Task: estimate the ML-r²SCAN result for Hf2VN4 [Cmcm].
Answer: plasma energy ħω_p 1.82 eV